| Crystal | Symmetry | Case | Theory | Remark | Result |
|---|---|---|---|---|---|
| a-AsSbTeSe (atomic ratio As:Sb:Te:Se = 4:13:36:47) | - | - | ML-r2SCAN+rVV10 | a learned potential made the glass | dens. 5.22 g/cm3 |
| TaCrB2 | Amm2 | neutral Ta vacancy, Ta-rich | ML-r²SCAN | - | defect formation energy 3.37 eV |
| HgIn4Sb4Se | R3m, No. 160 | Li dopant on a Hg site | ML-HSE | further charges may be stable | trap level Et − Ev (0/-) 0.01 eV |
| a-Si22.1Sr12.2Sc3.8O62 | - | - | ML-r²SCAN | a learned potential made the glass | estimated band gap including tail states 4.43 eV |
| ordered Ba0.5Sr0.5Sn2O5 | P-1, No. 2 | - | ML-r²SCAN | without LO-TO splitting | highest-frequency Γ mode without LO–TO splitting 723 1/cm |
| PdGeS3 | C2/m | N on Ge's site | ML-r2SCAN+rVV10 with HSE06 band edges | further charges may be stable | trap level Et − Ev (0/-) 1.39 eV |
| crystalline OsC on amorphous Al2O3 | - | - | ML-r²SCAN | a learned potential made the glass | W_sep (unrelaxed) 1.28 J/m^2 |
| CuH15C16N4Cl | P-1, No. 2 | - | ML-r2SCAN+rVV10 | - | electron band mass 19.8 m_e |
| NiMg3 | Pmmm, No. 47 | - | ML-r²SCAN | - | electron-phonon resistivity at 300 K 9.2 micro-ohm cm |
| rubidium barium orthophosphate | Pnma, No. 62 | (101) surface plane, from the bulk band edges | ML-HSE | - | valence band maximum below the vacuum level 6.20 eV |
| monolayer SnSe2 on VN(100) | - | - | ML-r2SCAN+rVV10 with HSE06 band edges | this method failed a lab check | n-type Schottky barrier 0.04 eV |
| MgTiO3(0001) with a Pd(001) overlayer | - | - | ML-r2SCAN+rVV10 | this method failed a lab check | work of separation 1.04 J/m^2 |
| Ca4GeC3 | P63/mmc | - | ML-r²SCAN | - | electron-phonon resistivity at 300 K 42.9 micro-ohm cm |
| YAlGe21Ir8Pd14 | Pnnm, No. 58 | - | ML-r²SCAN | - | formation enthalpy -0.46 eV per atom |
| Sr3Sn2Bi2S9 | I4/mcm | - | ML-r2SCAN+rVV10 | - | compression modulus 45.6 GPa |
| cubic BiMn7O12 | - | neutral O-site vacancy, under oxygen-rich conditions | ML-r²SCAN | - | defect formation energy 3.28 eV |
| CuIr | R-3m | (01-12) surface | ML-r²SCAN | - | E_vac − EF 5.13 eV |
| Rb2U3O8(TeO3)2 | P3m1 | - | ML-PBE0 | - | estimated energy band gap 4.55 eV |
| Mg6PtIn2 | P-62m, No. 189 | - | ML-r²SCAN | - | formation enthalpy -0.34 eV per atom |
| Mg8Y15AlO32 | R-3m | - | ML-PBE0 | - | formation enthalpy -3.36 eV per atom |
| Sm4Ni3Ge | Pmm2, No. 25 | (001) surface plane | ML-RPBE | - | E_ads(N) from RPBE -0.87 eV |
| NpSn2Cl8 | C2/m, No. 12 | - | ML-r2SCAN+rVV10 | - | electron band mass 17.1 m_e |
| amorphous Y42Se32Ti26 oxide | - | - | ML-r²SCAN | a learned potential made the glass | energy of formation per atom -2.80 eV per atom |
| AgReCl6 | R-3, No. 148 | - | ML-r2SCAN, quasi-harmonic to first order | - | direction-averaged linear expansion coefficient αL(300 K) computed with the r2SCAN functional 26.1 10⁻⁶/K |